Estimates for ideal, clean interfaces

Crystal; Theory; Remark; Result
CuZn(110)–bixbyite-structured Y2O3(110) interface; estimated r2SCAN+rVV10; this method failed a lab check: a work of adhesion's change between two substrates; work of separation (WoS) 1.07 J/m^2
Co2Si(101) covered by TaRu(101); estimated r2SCAN+rVV10; -; work of interfacial separation 5 J/m^2
Ta2AlC(0001) covered by Cu(111); estimated r2SCAN+rVV10; -; work of interfacial separation 4.55 J/m^2
Sr2Ta2O7(010) covered by ZnF2(100); estimated r2SCAN+rVV10; -; work of interfacial separation 0.64 J/m^2
P63/mmc Cr2AlC(0001) on R-3c LaCuO3(11-20); estimated r2SCAN+rVV10; -; work of interfacial separation 4.81 J/m^2
Fm-3m KCl(100) on Pnma TcP3(100); estimated r2SCAN+rVV10; -; work of interfacial separation 0.27 J/m^2
InSb(110) covered by LuIr2(110); estimated r2SCAN+rVV10; this method failed a lab check: work of separation; work of interfacial separation 2.6 J/m^2
Pnma Cr3C(001) on P-3m1 HfSe2(0001); estimated r2SCAN+rVV10; this method failed a lab check: work of separation; work of interfacial separation 1.73 J/m^2
HgCdO2(100) covered by Hf2N2S(01-11); estimated r2SCAN+rVV10; -; work of interfacial separation 1.15 J/m^2
GaAs(100) covered by PtGe2(010); estimated r2SCAN+rVV10; this method failed a lab check: work of separation; work of interfacial separation 1.49 J/m^2
TiTc(110) covered by Th(111); estimated r2SCAN+rVV10; -; work of interfacial separation 3.55 J/m^2
Ge(110) covered by Ca3BiN(110); estimated r2SCAN+rVV10; -; work of interfacial separation 1.44 J/m^2
Ta2Ni(211) covered by Ag(111); estimated r2SCAN+rVV10; -; work of interfacial separation 3.1 J/m^2
BaCu2S2(100) covered by NiSb(10-10); estimated r2SCAN+rVV10; this method failed a lab check: work of separation; work of interfacial separation 1.41 J/m^2
Cu(100) covered by Ta5Si3(211); estimated r2SCAN+rVV10; -; work of interfacial separation 3.67 J/m^2
HfTe2(0001) covered by Nb4O5(101); estimated r2SCAN+rVV10; -; work of interfacial separation 1.09 J/m^2